None of the values below was calculated or measured; each is a machine-learned estimate of what the named method would yield. Some random noise has been added.

The ML-HSE functional places the overall cluster binding energy (all species neutral, positive when more stable than the fully separated parts) for a vacancy with one Be and three P on neighbouring lattice sites in diamond-cubic Ge (Fd-3m) at 4.7 eV.
ML-HSE predicts the pair binding energy for neutral defects (positive = bound) for an arsenic vacancy defect paired with a carbon-on-arsenic substitution (v_As–C_As) in cubic AsB (F-43m, #216) to be 1.0 eV.
With ML-HSE, the neutral-interstitial binding energy for molybdenum at an interstitial site added to the vacancy-dopant cluster NV in diamond cubic Si (Fd-3m) is about 2.8 eV.
For osmium(0001)/calcium fluoride (111) with nitrogen impurities at 5.6e14 cm⁻² between film and substrate (remark: not checked against measurements), the ML-r²SCAN separation energy per unit area (after relaxation, impurity kept on the side that minimizes the energy) is 0.1 J m-2.
With ML-r²SCAN, the segregation energy (final minus initial energy as the dopant leaves the semiconductor interior for the best interface site) for the yttrium dodecaboride/silicon(110) interface with the Ta_i defect (remark: an idealized interface) is -1.8 eV.
The entry for an overlayer of gallium(010) on Sr-terminated SrVO$_{3}$(001) with 12.3 atoms of hydrogen per square nanometre at the buried interface (remark: not checked against measurements) records the ML-r²SCAN relaxed separation energy per unit area as 0.3 J m-2.
The ML-r²SCAN number for the relaxed work of separation (impurity left on the energetically preferred surface) of the rhenium(0001)/titanium carbide (110) stack with aluminum impurities at 9.1e14 cm⁻² between the layers (remark: not checked against measurements) is 3.42 J m-2.
Modelling B-terminated vanadium diboride (0001) covered first with nitrogen at a dose of 7.4e14 cm^-2 and then with iridium(111) (remark: not checked against measurements) with ML-r²SCAN, one finds that the relaxed work of separation is about 1.27 J m-2.
ML-r²SCAN | selenium on the Si sublattice located at the silicon(100)/a-La$_{2}$O$_{3}$ boundary (remark: an idealized interface; a learned potential made the glass) | solute segregation energy (energy with the dopant at its preferred interface site less that with it in the semiconductor) | about -0.8 eV
Property: film-substrate work of separation (including relaxation, with the impurity remaining on the surface where it is more stable); system: an overlayer of indium(101) on yttrium orthoaluminate (100) with hydrogen at 1/4 monolayer coverage at the buried interface (remark: not checked against measurements); ML-r²SCAN value: 0.3 J m-2.
When the Er$_{5}$Si$_{3}$/SiGe(100) heterointerface hosting the silver interstitial (remark: an idealized interface) is treated with ML-r²SCAN, the interface segregation energy (referenced to the dopant inside the semiconductor, negative if the best interface site attracts it) is about -3.1 eV.
Turning to Ta on Ge's site next to interstitial Cl in diamond-cubic Ge (Fd-3m), the ML-HSE binding energy for neutral pair from neutral constituents (isolated defects minus complex) amounts to 1.33 eV.
Density functional theory with ML-r²SCAN puts the segregation energy (minimum dopant energy over interface sites minus its energy within the semiconductor) for CaGe on silicon(100) with an extra platinum atom between lattice sites at the interface (remark: an idealized interface) at -1.7 eV.
Modelling As on Se's site next to interstitial Pd in zinc-blende ZnSe (F-43m) with ML-HSE, one finds that the pair binding energy (positive = bound) for neutral pair from neutral constituents is about 2.10 eV.
Evaluating the complex binding energy (isolated defects minus complex) for neutral defects for the (V_O–H_i) defect complex in zircon-type hafnium(IV) silicate with ML-HSE gives about 3.7 eV.
Turning to a substitutional beryllium atom at the interface that silicon(110) forms with copper monotelluride (remark: an idealized interface), the ML-r²SCAN interface segregation energy (referenced to the dopant inside the semiconductor, negative if the best interface site attracts it) amounts to -1.8 eV.
The value we adopt for the ML-HSE pair binding energy (neutral defects, positive means attraction) of the zinc-hydrogen pair (Zn_i–H_P) in gallium phosphide (GaP) is about 3.19 eV.
The table lists the ML-r2SCAN+rVV10 relaxed work of adhesion for zinc(0001) bonded to corundum-type alumina(0001) with sulfur at 12.8 atoms per nm² in between (remark: this method failed a lab check: a work of adhesion's change between two substrates) as 1.1 J m-2.
